A machine-learned model estimated all of the following values to approximate the stated functional; they are not calculations or measurements. Some random noise has been added.

If ML-predicted hybrid DFT (HSE06) is used for the defect in diamond-cubic Ge made by adding the Pd_i defect to the vacancy-dopant cluster Mg3V (remark: all defects neutral), the resulting binding energy of the added interstitial is about 2.0 eV.
Estimated segregation energy (final minus initial energy as the dopant leaves the semiconductor interior for the best interface site) for the ZrAg (relaxed from COD 1509569)/Si (001) heterointerface hosting one N atom in an interstitial position (remark: an idealized interface) (ML-predicted DFT (r2SCAN)): -2.6 eV.
ML-predicted DFT (r2SCAN) puts the interfacial dopant segregation energy for the Zr/Ge (111) interface with one Mn atom in an interstitial position (remark: an idealized interface) at -3.38 eV.
Our ML-predicted DFT (r2SCAN) estimate of the segregation energy (dopant energy at the best interface site minus that inside the semiconductor) for the Mo interstitial at the boundary between SiGe (110) and a film of ZrSi$_{2}$ (remark: an idealized interface) is about -2.2 eV.
Applied to Ag on Ge's site next to La on Ge's site in diamond-cubic Ge (Fd-3m), ML-predicted hybrid DFT (HSE06) gives the pairing energy for neutral pair from neutral constituents (> 0 is attractive) as 1.7 eV.
Within the ML-predicted r2SCAN+rVV10 approximation, the interfacial work of separation for Cr (110)/TiSi-terminated Mn5Si3-structured Ti$_{5}$Si$_{3}$ (10$\bar{1}$1) with 13.1 H atoms per square nanometre between film and substrate (remark: this method has passed no lab check, and failed one on pairs that react) takes the value about 2.1 J/m2.
Estimated binding energy (positive if they attract) (between neutral defects) for the hydrogen–fluorine complex (Hᵢ–F_O) in theta-Al₂O₃ (ML-predicted hybrid DFT (HSE06)): 0.2 eV.
For the pair binding energy (neutral defects, energy released on pairing) for a Taᵢ-Nᵢ pair in hafnium orthosilicate (I4₁/amd), the ML-predicted hybrid DFT (HSE06) value is 5.62 eV.
